# Machine-learning estimates for real and hypothetical materials (not calculations)

Calculations on PtIr₃B₄ (platinum iridium boride) in Pm with ML-r2SCAN meta-GGA yield an isochoric specific heat at 298 K of 0.192 J/(g K).

Calculations on Na2Al2SeS3 in C2 with ML-r²SCAN+rVV10 yield an isochoric specific heat at 298 K of 0.635 J/(g K).

Calculations on MnO₈S₂Zn₂ in P2₁/c with ML-r²SCAN+U yield an isochoric specific heat at 298 K of 0.591 J/(g K).

With ML-r²SCAN+U, we obtain for MnNb₂O₈Sn in P2₁/m an isochoric specific heat at 298 K of 0.465 J/(g K).

With ML-r2SCAN meta-GGA, we obtain for YRhF₆ (yttrium rhodium fluoride) in R-3 an isochoric specific heat at 298 K of 0.537 J/(g K).

Calculations on CuCl2 in C2/m with ML-r²SCAN+rVV10 yield an isochoric specific heat at 298 K of 0.521 J/(g K).

With ML-r²SCAN+rVV10, we obtain for B₃Sc₃Se₈Zr in R-3m an isochoric specific heat at 298 K of 0.368 J/(g K).

With ML-r²SCAN+rVV10, we obtain for BeLi₂SiTe₄ in I-4 an isochoric specific heat at 298 K of 0.314 J/(g K).

With ML-r2SCAN meta-GGA, we obtain for Hf2Mn3Ge in P21212 an isochoric specific heat at 298 K of 0.237 J/(g K).

Calculations on Ag₂MgSiTe₄ in I-4 with ML-r²SCAN+rVV10 yield an isochoric specific heat at 298 K of 0.243 J/(g K).

With ML-r²SCAN+rVV10, we obtain for Zn2MgTe2S in Cmc21 an isochoric specific heat at 298 K of 0.315 J/(g K).

With ML-r²SCAN+U, we obtain for ZnHgF₄ (zinc mercury fluoride) in Cmmm an isochoric specific heat at 298 K of 0.394 J/(g K).

Calculations on the Pd-Mn compound Pd₂Mn in Pnma with ML-r2SCAN meta-GGA yield an isochoric specific heat at 298 K of 0.267 J/(g K).

Calculations on CsCoVF₆ (cesium cobalt vanadium fluoride) in P-1 with ML-r²SCAN+U yield an isochoric specific heat at 298 K of 0.538 J/(g K).

With ML-r²SCAN+U, we obtain for SrCa₃Mn₈O₁₆ (strontium calcium manganese oxide) in Cm an isochoric specific heat at 298 K of 0.601 J/(g K).

Calculations on ZnMnN₂ (zinc manganese nitride) in P6₃/mmc with ML-r2SCAN meta-GGA yield an isochoric specific heat at 298 K of 0.510 J/(g K).

With ML-r2SCAN meta-GGA, we obtain for Ca₉Cu₂Pt₆SnTi in R3m an isochoric specific heat at 298 K of 0.250 J/(g K).

With ML-r²SCAN+U, we obtain for Rb₂CaMnF₆ (rubidium calcium manganese fluoride) in Fm-3m an isochoric specific heat at 298 K of 0.592 J/(g K).

Calculations on Y6Sb2CSe2 in P31m with ML-r2SCAN meta-GGA yield an isochoric specific heat at 298 K of 0.275 J/(g K).

With ML-r2SCAN meta-GGA, we obtain for ScTa2C3 in P-3m1 an isochoric specific heat at 298 K of 0.247 J/(g K).

With ML-r2SCAN meta-GGA, we obtain for ThCr2Si2-type As₂LaNi₂ an isochoric specific heat at 298 K of 0.293 J/(g K).

With ML-r2SCAN meta-GGA, we obtain for Mg₂ZnWO₆ (magnesium zinc tungsten oxide) in Fm-3m an isochoric specific heat at 298 K of 0.479 J/(g K).

Calculations on MnGa₂O₄ (manganese gallate) in Fd-3m with ML-r²SCAN+U yield an isochoric specific heat at 298 K of 0.517 J/(g K).

With ML-r²SCAN+rVV10, we obtain for GeS2 in Ibam an isochoric specific heat at 298 K of 0.476 J/(g K).